Estimates, from a fitted model

# ML-estimated volume per atom [Å^3]
GdH4: 9.4
Ca10.92Mn0.08Sn3C8: 22
Cu2CrO5: 12.4
Rb6Si2S7: 30
CeSe2O6: 15.5
CuHgZr4O4N4: 12.4
RbZnGdV2O8: 15.4
Mg0.52Ni0.48O: 9.2